Surrogate-model predictions

{"compound": "diamond-cubic carbon", "system": "diffusion of interstitial Cr, charge state +1", "method": "surrogate r2SCAN", "migration barrier [eV]": 1.92}
{"compound": "polar orthorhombic hafnia", "system": "diffusion of interstitial Mn, charge state +1", "method": "ML-r2SCAN", "migration barrier [eV]": 2.34}
{"compound": "tetragonal STO", "system": "diffusion of interstitial As, charge state +5", "method": "ML-r2SCAN", "migration barrier [eV]": 1.84}
{"compound": "GeO2", "space_group": "P3121", "system": "S migration by the interstitial mechanism, α-quartz, charge -2", "method": "ML-estimated r2SCAN", "migration barrier [eV]": 0.46}
{"compound": "wurtzite gallium nitride", "system": "diffusion of interstitial Cr, charge state +4", "method": "surrogate HSE06", "migration barrier [eV]": 1.76}
{"compound": "AlAs", "space_group": "F-43m", "system": "O migration by the interstitial mechanism, zinc-blende, charge -2", "method": "ML-estimated HSE06", "migration barrier [eV]": 2.09}
{"compound": "zinc-blende ZnTe", "system": "diffusion of interstitial S, charge state -2", "method": "surrogate r2SCAN", "migration barrier [eV]": 1.2}
{"compound": "rutile titanium dioxide", "system": "diffusion of interstitial Zr, charge state +2", "method": "ML-estimated r2SCAN", "migration barrier [eV]": 1.65}
{"compound": "θ-aluminum oxide", "system": "diffusion of interstitial Si, charge state +2", "method": "estimated HSE06", "migration barrier [eV]": 0.98}
{"compound": "fcc gold", "system": "vacancy-mediated Ca diffusion on the Au sublattice", "method": "surrogate r2SCAN", "migration barrier [eV]": 0.89}
{"compound": "rhombohedral yttrium oxyfluoride", "system": "diffusion of interstitial I, charge state +1", "method": "surrogate r2SCAN", "migration barrier [eV]": 1.29}
{"compound": "orthorhombic nickel monosilicide", "system": "vacancy-mediated As diffusion on the Ni sublattice", "method": "ML-predicted r2SCAN", "migration barrier [eV]": 2.23}
{"compound": "LiTaO3", "space_group": "R3c", "system": "Si migration by the vacancy mechanism, rhombohedral, on O's site, paired with a vacancy of O, charge 0", "method": "ML-HSE06", "migration barrier [eV]": 2.84}
{"compound": "bulk 2H-molybdenum disulphide", "system": "diffusion of interstitial Al, charge state +3", "method": "ML-r2SCAN", "migration barrier [eV]": 1.26}
{"compound": "rutile tin dioxide", "system": "vacancy-mediated Sb diffusion on the Sn sublattice, charge state -3", "method": "ML-predicted HSE06", "migration barrier [eV]": 3.13}
{"compound": "diamond-cubic silicon", "system": "vacancy-mediated As diffusion on the Si sublattice, charge state +2", "method": "ML-predicted r2SCAN", "migration barrier [eV]": 1.5}
{"compound": "Sc2O3", "space_group": "Ia-3", "system": "Br migration by the interstitial mechanism, bixbyite, charge -1", "method": "ML-estimated r2SCAN", "migration barrier [eV]": 1.71}
{"compound": "fcc silver", "system": "vacancy-mediated H diffusion on the Ag sublattice", "method": "ML-predicted r2SCAN", "migration barrier [eV]": 0.38}
{"compound": "bixbyite indium(III) oxide", "system": "vacancy-mediated Cu diffusion on the In sublattice, charge state -4", "method": "ML-r2SCAN", "migration barrier [eV]": 1.89}
{"compound": "zircon-type hafnium silicate", "system": "diffusion of interstitial vanadium, charge state +5", "method": "surrogate HSE06", "migration barrier [eV]": 1.22}
{"compound": "ordered zinc-blende Si₀.₅Ge₀.₅", "system": "diffusion of interstitial C, charge state -2", "method": "surrogate HSE06", "migration barrier [eV]": 0.9}
{"compound": "hexagonal lanthana", "system": "diffusion of interstitial Ta, charge state +2", "method": "ML-predicted r2SCAN", "migration barrier [eV]": 1.68}
{"compound": "ZrSiO4", "space_group": "I41/amd", "system": "Br migration by the interstitial mechanism, zircon-type, charge +3", "method": "ML-r2SCAN", "migration barrier [eV]": 1.08}
{"compound": "bulk 2H-tungsten disulfide", "system": "diffusion of interstitial Li, charge state +1", "method": "ML-HSE06", "migration barrier [eV]": 0.58}